compound  symmetry  case  method  remark  result
a-Ta16La7.7Nb7.1O69.2  -  -  ML-r2SCAN with HSE06's shift  a learned potential made the glass; this method failed a lab check  predicted Eg (Tauc) 4.58 eV
(111) Fe3 Ge1 surface  Pm-3m  -  ML-RPBE  -  RPBE Ead(OH) -0.34 eV
Al3 F13 Mg2  P1  vacancy on the F sublattice (VF)  ML-DD-RSH-CAM  further charges may be stable  (0/+) level relative to the valence band maximum 8.97 eV
(0001) Ba1 Ca1 Ge2 Sn2 surface  P-3m1  -  ML-DFT-r2SCAN  -  vacuum work function 1.97 eV
Mn2 N8 Ni1 Sr8  C2/m  -  ML-DFT-r2SCAN  -  bulk modulus B 67 GPa
Cr1 Mn1 Mo3 O16 Zn3  C2  -  ML-r2SCAN+U+rVV10  -  predicted VBM–CBM gap 1.12 eV
(10-10) C1 Ti1 surface  P-6m2  -  ML-DFT-r2SCAN  -  E_ads(H) from r2SCAN -0.98 eV
Ag(100) contact to SnS2(0001)  -  -  ML-r2SCAN+rVV10 with HSE06 band edges  this method failed a lab check  Schottky barrier Φn 0.31 eV
B14 H9 I1 N2  P-1  -  ML-r2SCAN+rVV10  -  hole effective mass 6.7 m₀
O2 Te1  C2/c  neutral vacancy on the Te sublattice (VTe), in the tellurium-rich limit  ML-r2SCAN+rVV10  -  defect formation enthalpy ΔHf 5.84 eV
Br18 Er4 Na3 Rb3  R-3c  calculated at 300 K  ML-r2SCAN+rVV10  -  isotopically pure lattice thermal conductivity 0.311 W/mK
amorphous SiO2/HfO2 with a mixed-oxide dipole layer (50% In, 50% Nb)  -  -  ML-DFT-r2SCAN  a learned potential made the glass; this method failed a lab check; the HfO2 is largely crystalline  ΔVT -0.139 V
Ir(111)–single-layer Bi2Te3 interface  -  -  ML-r2SCAN+rVV10  -  unrelaxed work of adhesion 1.63 J/m^2
Ba2YAg5S6  C2/m  -  ML-DFT-r2SCAN  -  hole effective mass 0.99 m₀
Ce1 N4 Rb2 U1  P2/m  -  ML-DFT-r2SCAN  -  predicted VBM–CBM gap 1.24 eV
(0001) Co3 Se4 V1 surface  R3m  -  ML-DFT-r2SCAN  -  IP 5.08 eV
Co1 Hf3 Ir1 Pt3  P6_3/m  -  ML-DFT-r2SCAN  -  formation energy from the elements -0.95 eV atom⁻¹
Fe4O3F5  Pc  -  ML-DFT-HSE06  -  electronic contribution to the dielectric constant 4.15
Cr1 N4 Nb1 Sc1 Y1  Cmm2  -  ML-DFT-r2SCAN  -  formation energy from the elements -1.50 eV atom⁻¹
amorphous Zr55Si39Ir6 oxide  -  -  ML-r2SCAN+rVV10  a learned potential made the glass  E-modulus 98 GPa
amorphous Si88Ca8P4 oxide  -  -  ML-r2SCAN+rVV10  a learned potential made the glass  density 2.31 g/cc
Cl6 Ge1 In8 S5  Cm  -  ML-r2SCAN+rVV10  -  formation energy from the elements -0.88 eV atom⁻¹
amorphous Y0.6Ga0.4O1.5–GaAs interface  -  -  ML-r2SCAN with hybrid band edges  a learned potential made the glass; this method failed a lab check  ΔEc (Y0.6Ga0.4O1.5 relative to GaAs) 1.25 eV
(110) Br1 Cs1 K8 surface  I4/mmm  -  ML-r2SCAN+rVV10  -  vacuum work function 2.21 eV